Estimated by a model fitted to DFT

Re(0001)/SiO2(100) (rutile structure) stack; ML-estimated r²SCAN+rVV10 (remark: this method failed a lab check: a work of adhesion's change between two substrates); ideal work of separation (W_sep) 0.48 J m⁻²
monoclinic TaSb2(10-1) on a cubic TbMg(100) substrate; ML-estimated r²SCAN+rVV10; separation work 2.42 J m⁻²
orthorhombic PtGe(011) on a cubic BaS(100) substrate; ML-estimated r²SCAN+rVV10 (remark: this method failed a lab check: work of separation); separation work 0.68 J m⁻²
Pnma Cs2S(100) on R-3m BaTiF6(10-10); ML-estimated r²SCAN+rVV10; separation work 0.38 J m⁻²